Machine-learning estimates, not calculations

estimated HSE06 predicts that a defect pair of the Li interstitial and interstitial O in monoclinic HfO2 has a binding energy of the complex (neutral defects, positive = bound) of 3.19 eV. ML-estimated HSE06 predicts that a vacancy of O next to interstitial Li in monoclinic ZrO2 in P21/c has a binding energy of the complex (V(O) (q = +2) + Li(i) (q = +1) -> (V(O)-Li(i)) (q = +3), positive = bound) of -0.11 eV. surrogate HSE06 gives In on C's site next to S on C's site in C in Fd-3m a binding energy of the complex (In(C) (q = -1) + S(C) (q = 0) -> (In(C)-S(C)) (q = -1), positive = bound) of 0.91 eV. surrogate HSE06 gives a defect pair of a Mg-for-Ga substitution and a Te-for-N substitution in wurtzite GaN a binding energy of the complex (Mg(Ga) (q = 0) + Te(N) (q = +2) + h⁺ -> (Mg(Ga)-Te(N)) (q = +3), positive = bound) of 1.8 eV. ML-predicted HSE06 predicts that Al on Y's site next to Fe on Y's site in cubic Y2O3 in Ia-3 has a binding energy of the complex (Al(Y) (q = -1) + Fe(Y) (q = -2) -> (Al(Y)-Fe(Y)) (q = -3), positive = bound) of 0.11 eV. ML-HSE06 predicts that a defect pair of a Fe-for-Al substitution and interstitial O in sapphire (Al2O3) has a binding energy of the complex (neutral defects, positive = bound) of 0.47 eV. estimated HSE06 predicts that Hf on Zn's site next to Zn on Ga's site in InGaZnO4 in P2/m (an ordered alloy) has a binding energy of the complex (Hf(Zn) (q = +2) + Zn(Ga) (q = -1) -> (Hf(Zn)-Zn(Ga)) (q = +1), positive = bound) of 0.79 eV. surrogate HSE06 gives Li on Si's site next to O on Zr's site in ZrSiO4 in I41/amd a binding energy of the complex (Li(Si) (q = -1) + O(Zr) (q = 0) -> (Li(Si)-O(Zr)) (q = -1), positive = bound) of 2.14 eV. ML-estimated HSE06 gives a defect pair of a Si vacancy and the Co interstitial in diamond cubic Si in Fd-3m a binding energy of the complex (neutral defects, positive = bound) of 2.11 eV. ML-predicted HSE06 predicts that a defect pair of a Ga-for-Mo substitution and a P-for-Mo substitution in 2H-MoS2 in P6_3/mmc has a binding energy of the complex (neutral defects, positive = bound) of 0.51 eV. estimated HSE06 predicts that a defect pair of a N-for-O substitution and the Cu interstitial in rutile (TiO2) has a binding energy of the complex (N(O) (q = +5) + Cu(i) (q = +2) -> (N(O)-Cu(i)) (q = +7), positive = bound) of -0.32 eV. ML-predicted HSE06 gives Mg on Hf's site next to interstitial K in HfZrO4 in Pc (an ordered alloy) a binding energy of the complex (Fermi level at the conduction band minimum, positive = bound) of 0.52 eV. ML-estimated HSE06 predicts that a defect pair of a C-for-Si substitution and a Ga-for-Si substitution in beta-Si3N4 has a binding energy of the complex (Fermi level in the middle of the gap, positive = bound) of 0.22 eV. ML-estimated HSE06 gives a defect pair of a W-for-Al substitution and the Be interstitial in zinc-blende AlAs in F-43m a binding energy of the complex (Fermi level in the middle of the gap, positive = bound) of 0.61 eV. surrogate HSE06 gives K on Al's site next to Sn on Al's site in wurtzite AlN in P63mc a binding energy of the complex (Fermi level in the middle of the gap, positive = bound) of 1.04 eV. surrogate HSE06 predicts that a defect pair of a Mg-for-Ge substitution and a P-for-Ge substitution in zinc-blende Si0.5Ge0.5 (an ordered alloy) has a binding energy of the complex (neutral defects, positive = bound) of 1.42 eV. ML-estimated HSE06 predicts that Cl on O's site next to K on Zn's site in wurtzite ZnO in P63mc has a binding energy of the complex (Cl(O) (q = +1) + K(Zn) (q = -1) + h⁺ -> (Cl(O)-K(Zn)) (q = +1), positive = bound) of 0.67 eV. estimated HSE06 gives a defect pair of a Cu-for-Ga substitution and a Te-for-O substitution in monoclinic Ga2O3 a binding energy of the complex (Fermi level at the conduction band minimum, positive = bound) of 0.66 eV. ML-HSE06 predicts that P on Si's site next to interstitial vanadium (V, which isn't a vacancy) in α-quartz SiO2 in P3221 has a binding energy of the complex (P(Si) (q = -1) + vanadium(i) (q = -1) -> (P(Si)-vanadium(i)) (q = -2), positive = bound) of 0.78 eV. surrogate HSE06 predicts that a defect pair of a F-for-O substitution and a Fe-for-La substitution in rhombohedral AlLaO3 in R-3c has a binding energy of the complex (neutral defects, positive = bound) of 3.09 eV. ML-estimated HSE06 gives a defect pair of a F-for-O substitution and a La-for-Be substitution in wurtzite BeO in P6_3mc a binding energy of the complex (neutral defects, positive = bound) of 4.41 eV. estimated HSE06 gives a defect pair of a C-for-O substitution and a Si-for-Sn substitution in rutile SnO2 a binding energy of the complex (neutral defects, positive = bound) of 1.36 eV. surrogate HSE06 gives Nb on Cd's site next to interstitial Li in zinc-blende CdTe in F-43m a binding energy of the complex (Nb(Cd) (q = 0) + Li(i) (q = +1) -> (Nb(Cd)-Li(i)) (q = +1), positive = bound) of 0.09 eV. ML-HSE06 gives a defect pair of a B-for-Ga substitution and a La-for-Ga substitution in zinc-blende GaAs a binding energy of the complex (B(Ga) (q = 0) + La(Ga) (q = 0) -> (B(Ga)-La(Ga)) (q = 0), positive = bound) of 0.28 eV.